Surrogate-model predictions

Crystal	System	Theory	Remark	ε(1+/0) − Ev [eV]
m-hafnium oxide	Cu substituting for Hf paired with N substituting for O	ML-estimated HSE06	shallow levels aren't counted	2.22